Approximate values: calculated results with some random noise added.

The approximate r²SCAN+rVV10 with HSE06 band edges value of the VBO (film relative to the substrate) for R3m GeTe(11-20) on Fm-3m HfO2(110) is 4.56 eV.
Property: VBO (film relative to the substrate); system: SnSe(100) (Pnma) deposited on trigonal CaIr$_{2}$P$_{2}$(10$\bar{1}$0); approximate r²SCAN+rVV10 with HSE06 band edges value: -0.48 eV.
Turning to Pnma GeS(100) on Pbcn AlTaO4(001), the approximate r²SCAN+rVV10 with HSE06 band edges VBO (film relative to the substrate) amounts to 3.4 eV.
The approximate r²SCAN+rVV10 with HSE06 band edges result for the VBO (film relative to the substrate) of Pm-3m Ca3PN(100) on I4/mmm Rb2HgO2(001) is about 3.37 eV.
Approximate r²SCAN+rVV10 with HSE06 band edges VBO (film relative to the substrate) for Pnma LaYO3(100) on Pm-3m Ca3PN(110): -3.62 eV.
The table lists the approximate r²SCAN+rVV10 with HSE06 band edges VBO (film relative to the substrate) for cubic CeO$_{2}$(110) deposited on tetragonal CuBSe$_{2}$(101) as -2.13 eV.
For P-3m1 Ag2BaS2(0001) on C2/c LuNbO4(010), approximate r²SCAN+rVV10 with HSE06 band edges gives the VBO (film relative to the substrate) as about 3.00 eV.
Applied to monoclinic ZrS$_{3}$(001) deposited on cubic C(110), approximate r²SCAN+rVV10 with HSE06 band edges gives the VBO (film relative to the substrate) as -0.01 eV.
For monoclinic Ta$_{2}$O$_{5}$(100) deposited on cubic AlAs(110), approximate r²SCAN+rVV10 with HSE06 band edges gives the VBO (film relative to the substrate) as -3.40 eV.
For Fm-3m CrN(100) on F-43m InP(100), approximate r²SCAN+rVV10 with HSE06 band edges gives the VBO (film relative to the substrate) as -0.8 eV.
Checked the approximate r²SCAN+rVV10 with HSE06 band edges VBO (film relative to the substrate) for tetragonal InGaAs$_{2}$(100) [zincblende (110)] deposited on pyrochlore Ca$_{2}$Nb$_{2}$O$_{7}$(110) and got 2.4 eV.
The approximate r²SCAN+rVV10 with HSE06 band edges prediction for the VBO (film relative to the substrate) of monoclinic AlGa$_{3}$N$_{4}$(010) [wurtzite (11-20)] deposited on tetragonal BaTiO$_{3}$(110) is about 1.82 eV.
For cubic CaO(100) deposited on tetragonal MgF$_{2}$(100), the VBO (film relative to the substrate) at the approximate r²SCAN+rVV10 with HSE06 band edges level of theory is 5.45 eV.
Estimated VBO (film relative to the substrate) for zinc-blende ZnTe(110) deposited on rhombohedral KLuS$_{2}$(10$\bar{1}$4) (approximate r²SCAN+rVV10 with HSE06 band edges): 0.98 eV.
Applied to tetragonal AlGaAs$_{2}$(100) [zincblende (110)] deposited on cubic K$_{2}$O(111), approximate r²SCAN+rVV10 with HSE06 band edges gives the VBO (film relative to the substrate) as about -0.87 eV.
The entry for orthorhombic HfGeTe$_{4}$(010) deposited on cubic SrO(100) records the approximate r²SCAN+rVV10 with HSE06 band edges VBO (film relative to the substrate) as 0.87 eV.
[approximate r²SCAN+rVV10 with HSE06 band edges] The VBO (film relative to the substrate) for tetragonal Sr$_{2}$TiO$_{4}$(001) deposited on tetragonal CdZnTe$_{2}$(001) [zincblende (100)] is -2.32 eV.
